Learned estimates of DFT results for materials that may not exist (not simulated directly)

F8MgNi2Sr in No. 10 / ML-r2SCAN / C66 32.6 GPa
BaMg2Sc3 in No. 123 / ML-r2SCAN / C66 31.9 GPa
NbRu6Ga5 in Cmmm / ML-r2SCAN / C66 91.3 GPa
Fe8K4Mo9O48Ru3 in No. 19 / ML-r2SCAN+U / C66 28.4 GPa
LaNZr in No. 131 / ML-r2SCAN / C66 56.0 GPa
NiPd6Sb in No. 129 / ML-r2SCAN / C66 57.7 GPa
CCo2PTh in No. 63 / ML-r2SCAN / C66 90.5 GPa
MgSc6Zr in No. 123 / ML-r2SCAN / C66 37.6 GPa
Tb2ZrIn in P4/mmm / ML-r2SCAN / C66 43.9 GPa
HNdSe in No. 129 / ML-r2SCAN / C66 55.5 GPa
CaN2SnZn in No. 18 / ML-r2SCAN / C66 48.4 GPa
Ba3InO4 in No. 62 / ML-r2SCAN / C66 30.5 GPa
Ti7V in I4/mmm / ML-r2SCAN / C66 35.9 GPa
Ba2BiSbSeSr2 in No. 107 / ML-r2SCAN+rVV10 / C66 14.3 GPa
Pt3Sr5 in No. 140 / ML-r2SCAN / C66 21.7 GPa
Mn2Na2S3 in No. 15 / ML-r2SCAN / C66 18.7 GPa
CrGeMn2SSe6 in No. 10 / ML-r2SCAN+rVV10 / C66 25.8 GPa
C16H10CuN6S2 in No. 2 / ML-r2SCAN+rVV10 / C66 6.5 GPa
CNY4 in No. 74 / ML-r2SCAN / C66 36.3 GPa
Ir2Mg3 in No. 139 / ML-r2SCAN / C66 78.1 GPa
As12La6Ni9Pt17 in No. 6 / ML-r2SCAN / C66 45.6 GPa
Ca3O7Sn2 in No. 46 / ML-r2SCAN / C66 75.7 GPa
CuLiSr2Te2 in No. 72 / ML-r2SCAN / C66 24.1 GPa
IrOsPSn in No. 129 / ML-r2SCAN+rVV10 / C66 120.5 GPa